Approximate values from a learned model for possibly hypothetical materials:

amorphous Si0.8Sc0.2O1.16N0.5/GaN heterojunction by ML-r2SCAN with hybrid band edges (remark: a learned potential made the glass; this method failed a lab check) -> electron barrier 2.98 eV
amorphous La0.6Zr0.4O1.7/Si heterojunction by ML-r2SCAN with hybrid band edges (remark: a learned potential made the glass; this method failed a lab check) -> electron barrier 1.76 eV